ML-r2SCAN+rVV10 predicts that bilayer AgTeCl (remark: this method failed a lab check) has a work of separation of 0.35 J/m².
an ML model of the study of adsorption in HSE06 (starting from r2SCAN's structures) gives a (110)-oriented surface of Ag2RhV2S6 (P-1, No. 2) an adsorption energy of H by HSE06 of -0.2 eV.
ML-r2SCAN+rVV10 with HSE06 band edges predicts that an interstitial iron atom in niobium trisulphide (NbS3) (P2_1/c, No. 14) (defect formation energy minimized over growth conditions) (remark: further charges may be stable) has a formation energy with Fermi level in mid gap of 1.6 eV.
ML-DFT-PBEsol predicts that Sr2Ga3Sn (P3m1, No. 156) has a phonon-limited resistivity at 300 K of 61 μΩ cm.
an ML model of the study of a defect (r2SCAN, against HSE06's band edges) predicts that an interstitial phosphorus atom in Ca3Ga4O9 (Cmm2, No. 35) (remark: further charges may be stable) has a defect's formation energy in mid-gap, under the growth that favours it of 1.5 eV.
ML-DFT-r2SCAN gives B19C7Ni51Ti23 metallic glass (remark: a learned potential made the glass) a formation energy of -0.3 eV/atom.
ML-HSE06 with spin–orbit coupling predicts that the In0.25Al0.4375Ga0.3125As/In0.5Al0.25Ga0.25As0.9375Sb0.0625 interface grown on AlSb(001) (remark: this method failed a lab check) has an electron barrier from the first layer into the second of -0.2 eV.
ML-r2SCAN+rVV10 predicts that P63/mmc Ti3SiC2(0001) on I41/amd YSi2(001) (remark: this method failed a lab check) has a work of separation of 4.1 J/m².
ML-r2SCAN with hybrid band edges predicts that an a-Al0.8Ta0.2O1.46N0.16 gate dielectric on Si (remark: a learned potential made the glass; this method failed a lab check) has an electron barrier of 1.2 eV.
ML-DFT-r2SCAN predicts that Y3SnS2 (P-3m1, No. 164) has a phonon-limited resistivity at 300 K of 37 μΩ cm.
ML-DFT-PBEsol predicts that Er2FeOs3 (P31m, No. 157) has a phonon-limited resistivity at 300 K of 90 μΩ cm.
ML-DFT-r2SCAN gives a single gallium impurity atom in fcc palladium a heat of solution from its element of -2.0 eV.